Surrogate-model predictions

surrogate r2SCAN+rVV10 gives Im-3m W(110) on Pnma PdSi(111) a work of separation of 4.66 J/m². surrogate r2SCAN+rVV10 predicts that R-3c Ni3C(11-23) on R-3m RbHoO2(10-14) (remark: this method failed a lab check: work of separation) has a work of separation of 1.19 J/m². surrogate r2SCAN+rVV10 predicts that orthorhombic BiInO3(110)/orthorhombic SrZrO3(101) has a work of separation of 1.51 J/m². surrogate r2SCAN+rVV10 predicts that orthorhombic Mo2C(101)/tetragonal Ti2N(110) has a work of separation of 6.05 J/m². surrogate r2SCAN+rVV10 gives orthorhombic NdGaO3(001)/cubic ScPtSb(110) a work of separation of 1.76 J/m². surrogate r2SCAN+rVV10 predicts that Mo(110) on MoSi2(001) (molybdenum disilicide structure) (remark: this method has passed no lab check, and failed one on pairs that react) has a work of separation of 4.68 J/m². surrogate r2SCAN+rVV10 predicts that monoclinic Pt3Si(11-1)/cubic Ca(100) has a work of separation of 2.9 J/m². surrogate r2SCAN+rVV10 gives cubic CdSe(110)/cubic BeSe(110) a work of separation of 0.27 J/m². surrogate r2SCAN+rVV10 gives tetragonal MnAl(001)/cubic LuS(100) a work of separation of 1.96 J/m². surrogate r2SCAN+rVV10 gives Fm-3m Al(100) on Ibam Na3AgO2(001) (remark: this method failed a lab check: work of separation) a work of separation of 0.47 J/m². surrogate r2SCAN+rVV10 predicts that trigonal TiSe2(0001)/hexagonal LaSeF(10-12) (remark: this method failed a lab check: work of separation) has a work of separation of 0.48 J/m². surrogate r2SCAN+rVV10 gives TaN(10-11) (P-6m2)/cubic TmTl(100) a work of separation of 3.33 J/m². surrogate r2SCAN+rVV10 predicts that P-421c Pd4S(001) on Fm-3m LiCl(100) (remark: this method failed a lab check: work of separation) has a work of separation of 0.83 J/m². surrogate r2SCAN+rVV10 gives C2 Ni5Ge3(100) on Pm-3m SrTl(110) a work of separation of 2.23 J/m². surrogate r2SCAN+rVV10 predicts that cubic ThGe(100)/tetragonal ThCl4(001) (remark: this method failed a lab check: work of separation) has a work of separation of 0.63 J/m². surrogate r2SCAN+rVV10 gives cubic ScPd3(100)/tetragonal In2S3(001) (remark: this method failed a lab check: work of separation) a work of separation of 1.84 J/m². surrogate r2SCAN+rVV10 predicts that cubic Ir(100)/hexagonal BaNiO3(10-10) (remark: this method failed a lab check: work of separation) has a work of separation of 0.67 J/m². surrogate r2SCAN+rVV10 predicts that Pm-3m YbHg(110) on P4/mbm Ta3B2(110) has a work of separation of 2.8 J/m². surrogate r2SCAN+rVV10 gives Pnma PtGe(101) on Fm-3m GeTe(111) (remark: this method failed a lab check: work of separation) a work of separation of 1.33 J/m². surrogate r2SCAN+rVV10 predicts that Fm-3m YH2(111) on Pmmn Cu3Sn(001) has a work of separation of 1.56 J/m². surrogate r2SCAN+rVV10 predicts that orthorhombic PtO2(010)/cubic NaCl(110) has a work of separation of 0.72 J/m². surrogate r2SCAN+rVV10 predicts that trigonal La2O2Se(0001)/trigonal Ge2Sb2Te5(0001) has a work of separation of 0.48 J/m². surrogate r2SCAN+rVV10 predicts that cubic Cu(110)/cubic HoS(100) has a work of separation of 1.76 J/m². surrogate r2SCAN+rVV10 predicts that hexagonal Co(10-10)/hexagonal WN(0001) has a work of separation of 5.85 J/m².